{"compound": "Mg7Ta6O15", "space_group": "Pm-3n", "system": "temperature: 300", "method": "ML-r2SCAN", "Tr(κL)/3 of the isotopically pure material at 300 K (BTE, r2SCAN functional) [W/m·K]": 12.8}
{"compound": "PtP2", "space_group": "Pa-3", "system": "O substituting for P (O_P)", "method": "ML-r2SCAN with HSE06 band edges", "remark": "further charges may be stable", "ε(+/0) − Ev [eV]": 0.82}
{"compound": "Ca2Ti2P2SO13", "space_group": "Fdd2", "method": "ML-HSE06", "estimated VBM–CBM gap [eV]": 3.70}
{"compound": "glassy Zr0.63La0.37O1.81", "method": "ML-r2SCAN+rVV10", "remark": "a learned potential made the glass", "dens. [g/cm^3]": 5.78}
{"compound": "AuLaAl", "space_group": "F-43m", "system": "(110) surface", "method": "ML-r2SCAN", "r²SCAN adsorption energy of H [eV]": -0.64}
{"compound": "ML antimonene supported on Zn(0001)", "method": "ML-r2SCAN+rVV10", "work of separation without relaxation [J/m^2]": 0.47}
{"compound": "cubic BaS(100)/fcc Cu(111) junction, fit 3", "method": "ML-r2SCAN+rVV10", "remark": "this method failed a lab check", "W_sep [J/m^2]": 1.03}
{"compound": "InPd7Al2", "space_group": "I4/mmm", "system": "(116) surface", "method": "ML-r2SCAN", "work function φ [eV]": 4.64}
{"compound": "cubic RhSi(110)/cubic Rb2O(110) junction", "method": "ML-r2SCAN+rVV10", "remark": "this method failed a lab check", "W_sep [J/m^2]": 1.62}
{"compound": "glassy InZnGaOx (In:Zn:Ga = 54:27:19)", "method": "ML-r2SCAN+rVV10", "remark": "a learned potential made the glass", "dens. [g/cm^3]": 6.31}
{"compound": "LiGaO2", "space_group": "Pmmn", "system": "(010) face", "method": "ML-r2SCAN", "VBM depth below vacuum [eV]": 6.01}
{"compound": "La2CuAl3", "space_group": "P63/mmc", "method": "ML-r2SCAN", "ħω_p [eV]": 3.35}
{"compound": "SrTiO3", "space_group": "R3c", "method": "ML-r2SCAN", "direction-averaged coefficient of linear thermal expansion (CLTE) at 300 K [ppm/K]": 9.9}
{"compound": "Mg", "space_group": "P6/mmm", "system": "dilute Pt solute", "method": "ML-r2SCAN", "heat of solution with respect to the pure elemental solute [eV]": -1.83}
{"compound": "K3SnTe3", "space_group": "C2/m", "system": "at 300 K", "method": "ML-r2SCAN+rVV10", "isotope-pure lattice thermal conductivity (LTC) [W/m·K]": 0.40}
{"compound": "NiIn2Se4", "space_group": "Imma", "method": "ML-r2SCAN", "CBM effective mass [m_0]": 0.186}
{"compound": "In0.75Ga0.25As/GaAs0.3125Sb0.6875, strained to InAs (001)", "method": "ML-HSE06+SOC", "remark": "this method failed a lab check", "conduction band offset ΔEc (positive if lower in In0.75Ga0.25As) [eV]": 0.54}
{"compound": "SmHfTaB6", "space_group": "P6mm", "system": "(10-12) surface", "method": "ML-r2SCAN", "γ_surf [J/m^2]": 2.63}
{"compound": "glassy silicon aluminum oxynitride (Si0.71Al0.29O1.087N0.512)", "method": "ML-r2SCAN+rVV10", "remark": "a learned potential made the glass", "energy of formation from the elements [eV/atom]": -2.33}
{"compound": "α-Nb2C", "space_group": "Pnma", "method": "ML-r2SCAN", "ħω_p [eV]": 2.24}
{"compound": "Sc2PtTe", "space_group": "P4/mmm", "method": "ML-r2SCAN+rVV10", "bulk modulus B [GPa]": 87}
{"compound": "amorphous SiO2/HfO2 with an oxide layer of 50% Ca and 50% Sm", "method": "ML-r2SCAN", "remark": "a learned potential made the glass; this method failed a lab check; the HfO2 is largely crystalline", "shift in threshold voltage [V]": -0.722}
{"compound": "K2CuNF12", "space_group": "R-3m", "method": "ML-r2SCAN0", "ε(0)": 4.96}
{"compound": "Cu3Au(111) on TiSi-ended Ti5Si3(10−11) (Mn5Si3 structure)", "method": "ML-r2SCAN+rVV10", "remark": "this method failed a lab check", "W_sep [J/m^2]": 3.03}
{"compound": "Hf6CrAs2", "space_group": "P-62m", "system": "neutral missing Cr atom (V_Cr), Cr-rich", "method": "ML-r2SCAN", "energy of formation [eV]": 1.18}
{"compound": "HfRuGe2", "space_group": "Pbam", "system": "(100) face", "method": "ML-r2SCAN+D4", "work function φ [eV]": 4.30}
{"compound": "SrCa7Mn7TiO21", "space_group": "P1", "method": "ML-HSE06", "estimated VBM–CBM gap [eV]": 0.21}
{"compound": "Fe", "space_group": "Fm-3m", "system": "titanium dissolved at low concentration", "method": "ML-r2SCAN", "heat of solution with respect to the pure elemental solute [eV]": -0.50}
{"compound": "amorphous Sb64Al23Sc13 oxynitride with 10% N", "method": "ML-HSE06", "remark": "a learned potential made the glass", "estimated electronic gap counting tail states [eV]": 3.32}
{"compound": "cubic CsBr(110) on trigonal Nd2O2Se(0001)", "method": "ML-r2SCAN+rVV10 with HSE06 band edges", "remark": "4f levels left out", "valence band offset ΔEv (positive if lower in Nd2O2Se) [eV]": -2.00}
{"compound": "cubic ZrRh3(110)/tetragonal Ti5Te4(110) junction", "method": "ML-r2SCAN+rVV10", "remark": "this method failed a lab check", "W_sep [J/m^2]": 2.64}
{"compound": "amorphous Al77Ta16Ge7 oxide", "method": "ML-r2SCAN", "remark": "a learned potential made the glass", "estimated electronic gap counting tail states [eV]": 3.98}